Formula & Space group & Functional & Modulus of rigidity (G) [GPa] \\
\hline
monoclinic neodymium erbium sulfide (NdEr$_3$S$_6$) & P2$_1$/m, monoclinic & ML-r2SCAN+rVV10 & 40.0 \\